Machine-learning estimates, not calculations

h-BN in P63/mmc, Sn on B's site next to interstitial Cl | estimated HSE06 | pair binding energy for a Fermi level at the valence band's top: -0.87 eV
diamond-cubic Ge in Fd-3m, F_Ge-Si_Ge complex | estimated HSE06 | defect-pair binding energy for F_Ge(0) + Si_Ge(0) → F_Ge–Si_Ge(0): 0.44 eV
monoclinic Ga2O3, Co_i-Ga_i pair | estimated HSE06 | energy gain upon Co_i(+2) + Ga_i(+3) → Co_i–Ga_i(+5): -1.63 eV
orthorhombic Si2N2O, fluorine atom occupying an oxygen site next to an extra, interstitial manganese atom | surrogate HSE06 | binding energy (positive if they attract) (F_O(+1) + Mn_i(+1) → F_O–Mn_i(+2)): -0.5 eV
cubic GaAs, N occupying one As site as a nearest neighbour of substitutional Na on the Ga site | ML-estimated HSE06 | binding energy (positive if they attract) (between neutral defects): 0.96 eV
zinc-blende GaSb in F-43m, Y-on-Ga substitution with one Y atom in place of a host Ga atom as its nearest neighbour | estimated HSE06 | defect-pair binding energy for Y_Ga(0) + Y_Ga(0) → Y_Ga–Y_Ga(0): -0.09 eV
theta-Al2O3 in C2/m, substitutional Ag on the Al site immediately neighbouring Mg substituting for Al | estimated HSE06 | pair binding energy at total charge +1: 0.58 eV
rutile GeO2 in P42/mnm, C on the Ge site paired with a Ga atom occupying a Ge site | ML-predicted HSE06 | fixed-charge binding energy for C_Ge(0) + Ga_Ge(-1) → C_Ge–Ga_Ge(-1): 0.21 eV
rock-salt MgO, Fe on Mg's site next to Li on Mg's site | surrogate HSE06 | fixed-charge binding energy (q = +1): 1.03 eV
Si-I, complex of O on the Si site and a Te atom occupying a Si site | ML-predicted HSE06 | binding energy, neutral complex from neutral partners: 2.56 eV
2H-MoS2 in P63/mmc, Ga on Mo's site next to interstitial vanadium (V, which isn't a vacancy) | ML-predicted HSE06 | pair binding energy for Ga_Mo (q = -2) + vanadiumᵢ (q = +2) → (Ga_Mo-vanadiumᵢ) (q = 0) (energy cost of separating the pair): 2.24 eV
α-quartz SiO2 in P3221, complex of the F-on-O substitution and Fe at an interstitial site at nearest-neighbour separation | surrogate HSE06 | neutral binding energy: 1.59 eV
InGaZnO4 in P2/m, Fe_Ga-Ti_Ga complex, an ordered alloy | ML-HSE06 | binding energy (positive if they attract) (between neutral defects): 0.77 eV
diamond, Al_C-Cu_i complex | ML-HSE06 | binding energy (positive if they attract) (Al_C(-1) + Cu_i(0) → Al_C–Cu_i(-1)): 0.4 eV
monoclinic HfO2, Cu atom at an interstitial site beside substitutional F on the O sublattice | ML-HSE06 | binding energy (positive if they attract) (F_O(+1) + Cu_i(-1) → F_O–Cu_i(0)): 0.63 eV
α-SnO in P4/nmm, lithium substituting for tin beside fluorine at an oxygen site | ML-predicted HSE06 | binding energy (positive if they attract) (F_O(+1) + Li_Sn(-1) → F_O–Li_Sn(0)): 0.51 eV